Within ML-r2SCAN, RhAlYCa (#216) is found to have a colour CIELAB (L*) of 70.5.

Within ML-r2SCAN+rVV10, Sb2Pt3Te6 (#12) is found to have a colour CIELAB (L*) of 80.9.